Ta with Zn in solid solution (400 K) by ML-r2SCAN => free energy of segregation to grain boundaries -0.8 eV
Na3Cd2SbS6 (C2/m) by ML-r2SCAN => predicted band gap 1.1 eV
TiSi2 (001) [Fddd]/Ba3V2O8 (0001) by ML-r2SCAN+rVV10 (remark: this method failed a lab check) => work of separation 0.7 J/m²
Ca2PdCuAl4 (Amm2) by ML-r2SCAN => shear modulus 43 GPa
melt-quenched amorphous LaSiOx (La:Si = 72:28) by an ML model of a learned potential => density 5.4 g/cm³
BiSb24As7S48 (Cc) by ML-r2SCANh (remark: without LO-TO splitting) => top optical phonon 395 cm-1
SrCuTeF (P4/nmm), Sb-on-Te substitution, in the growth that favours it most by ML-r2SCAN with HSE06 band edges (remark: further charges may be stable) => formation energy with Fermi level in mid gap 0.8 eV
Zr5Fe3Si3B (P4/mmm) by ML-r2SCAN => energy of formation -0.6 eV/atom